ML-r²SCAN gives amorphous ZrO2–Y2O3–SiO2 (52.4 mol% ZrO2, 19 mol% Y2O3, 28.6 mol% SiO2) (remark: a learned potential made the glass) a static dielectric constant ε0 of 16.6. ML-r2SCAN+U predicts that AgGaO2 (space group R-3m) has a mh of 1.21 mₑ.